Machine-learning estimates, not calculations

crystal  theory  work of separation per unit area [J/m^2]
tetragonal Si3Ge(112) [diamond structure (110)] on top of tetragonal ZnF2(100)  ML-r²SCAN+rVV10  1.55